Estimated by a model fitted to DFT

formula	case	functional	binding energy (positive if they attract) (between neutral defects) [eV]
monoclinic ZrO2	Mo-on-Zr substitution and Ta on the Zr sublattice on neighbouring sites	ML-estimated HSE06	0.34